These calculated values have been blurred a little, so none is exact

{"compound": "monoclinic ZrO2", "system": "La on the Zr site beside substitutional Cl on the O sublattice", "method": "approximate HSE06", "complex binding energy, Cl_O(0) + La_Zr(-1) → Cl_O–La_Zr(-1) [eV]": 0.42}
{"compound": "Sc2O3", "space_group": "Ia-3", "system": "Li on interstitial sites carrying total charge +1, bixbyite", "method": "approximate r2SCAN", "migration enthalpy (in all three dimensions) [eV]": 0.98}
{"compound": "litharge-type SnO", "system": "interstitially diffusing N in charge state -1", "method": "approximate HSE06", "remark": "In r2SCAN a form with the displaced host atom further from the guest, or the host further rearranged, lies up to 0.5 eV below the lowest compact form", "migration barrier (within the (0 0 1) plane) [eV]": 1.52}
{"compound": "HfZrO4", "space_group": "Pc", "system": "complex of C in place of one O atom and W substituting for Hf, an ordered alloy", "method": "approximate HSE06", "fixed-charge binding energy (q = -2) [eV]": 0.08}
{"compound": "C", "space_group": "Fd-3m", "system": "first-neighbour pair formed by substitutional Sn on the C site and the Ge-on-C substitution", "method": "approximate HSE06", "remark": "Ge_C–Sn_C(0) may not be converged", "binding energy with pair and constituents neutral [eV]": -3.74}
{"compound": "cubic Y2O3", "space_group": "Ia-3", "system": "Zr on the Y site beside F on the O site", "method": "approximate HSE06", "binding energy with pair and constituents neutral [eV]": 0.25}
{"compound": "cubic BAs", "space_group": "F-43m", "system": "As substituting for B paired with As substituting for B", "method": "approximate HSE06", "remark": "at or just beyond a band edge in HSE06", "position of the 0/-1 level above the VBM [eV]": 1.88}
{"compound": "low quartz (SiO2)", "system": "substitutional N on the O site as a nearest neighbour of an extra Cu atom between lattice sites", "method": "approximate HSE06", "remark": "the host may rearrange around N_O–Cu_i(-2)", "transition level above valence band (0/-2) [eV]": 6.8}
{"compound": "Si-I", "system": "N_Si-Sn_Si pair", "method": "approximate HSE06", "0/-1 level relative to the VBM [eV]": 0.83}
{"compound": "monoclinic HfO2", "system": "Si_Hf-O_i pair", "method": "approximate HSE06", "fixed-charge binding energy (q = -2) [eV]": 0.76}
{"compound": "4H-SiC", "system": "Mg_Si-Ti_Si complex", "method": "approximate HSE06", "complex binding energy for total charge +1 [eV]": 0.2}
{"compound": "Si2N2O", "space_group": "Cmc21", "system": "B on Si's site next to N on O's site", "method": "approximate HSE06", "(+2/+1) level measured from the valence band maximum [eV]": 0.21}